# Approximate values from a learned model for real and hypothetical materials

ML-r²SCAN+rVV10 predicts that melt-quenched amorphous Nb2O5–ZrO2 (83.5 mol% Nb2O5, 16.5 mol% ZrO2) (remark: a learned potential made the glass) has an elastic modulus (E) of 69 GPa.
ML-r²SCAN predicts that NbS2F (Cc) has a compression modulus of 28 GPa.